Calculated results with some random noise added

alpha-quartz SiO₂, pair made of oxygen-site sulfur and silicon-site hafnium / approximate HSE06 hybrid DFT (remark: Hf_Si–S_O(+3) may not be converged; S_O(+2) may not be converged; the host may rearrange around S_O(+2)) / binding energy of the complex ((Hf_Si–S_O)[3+] from Hf_Si[0] + S_O[2+] + h⁺, energy cost of separating the pair): 2.69 eV
zinc-blende GaAs (F-43m), Zn on Ga's site next to interstitial Li / approximate HSE06 hybrid DFT / binding energy of the complex (E_F = E_v + E_g/2, energy cost of separating the pair): 0.31 eV
monoclinic HfO₂ (P2₁/c, #14), pair made of hafnium-site tin and hafnium-site tin / approximate HSE06 hybrid DFT / binding energy of the complex (Fermi level at the host's own trapped hole's level, energy cost of separating the pair): 0.32 eV
2H-WS₂, pair made of tungsten-site tantalum and sulfur-site oxygen / approximate HSE06 hybrid DFT / binding energy of the complex (p-type limit, E_F = E_v, energy cost of separating the pair): -0.1 eV
wurtzite AlN (P6₃mc, #186), pair made of aluminum-site lithium and nitrogen-site carbon / approximate HSE06 hybrid DFT (remark: C_N–Li_Al can rearrange into a lower defect) / binding energy of the complex (neutral pair from neutral constituents, energy cost of separating the pair): 1.45 eV
monoclinic ZrO2 (P21/c), Hf on Zr's site next to interstitial H / approximate HSE06 hybrid DFT / binding energy of the complex (E_F = E_v + E_g/2, energy cost of separating the pair): 0.27 eV
InGaZnO₄ (P2/m, #10), pair made of an interstitial fluorine atom and zinc-site magnesium, atomically ordered alloy / approximate HSE06 hybrid DFT (remark: Mg_Zn–F_i can rearrange into a lower defect; F_i can rearrange into a lower defect) / binding energy of the complex (neutral pair from neutral constituents, energy cost of separating the pair): 0.66 eV
BeO (P6₃mc, #186), interstitial antimony (Sbᵢ) diffusion, wurtzite, charge state -1 / approximate r2SCAN meta-GGA / barrier to migration along the (0 0 1) plane: 1.5 eV
La2O3 (P-3m1), S migration by the vacancy mechanism, hexagonal, on O's site, paired with a vacancy of O, charge 0 / approximate r2SCAN meta-GGA (remark: At the highest saddle the closed shell isn't the lowest electronic state; In r2SCAN a state with 2 unpaired electrons is lower at the lowest form or the saddle, and no path was calculated in it) / barrier to migration along the (0 0 1) plane: 2.96 eV
wurtzite GaN, pair made of a missing nitrogen atom and nitrogen-site carbon / approximate HSE06 hybrid DFT / binding energy of the complex ((C_N–V_N)[0] from C_N[-] + V_N[+], energy cost of separating the pair): 0.8 eV
beta-Si₃N₄, pair made of a missing silicon atom and silicon-site titanium / approximate HSE06 hybrid DFT (remark: the host may rearrange around Ti_Si–v_Si(-2); Ti_Si–v_Si(-4) may not be converged; Ti_Si–v_Si can rearrange into a lower defect) / (2-/4-) level relative to the valence band maximum: 3.14 eV
c-Si, pair made of carbon at a substitutional site and boron at a substitutional site / approximate HSE06 hybrid DFT / binding energy of the complex (p-type limit, E_F = E_v, energy cost of separating the pair): -0.72 eV